Output of a DFT surrogate for real and hypothetical materials (not calculations):

| Formula | Space group | Case | Functional | Deepest defect level measured from the nearest band edge [eV] |
|---|---|---|---|---|
| Au2Se3O10 | Cmc2_1 | Ta_Se defect | ML-r2SCAN+rVV10, against HSE06's band edges | 0.7 |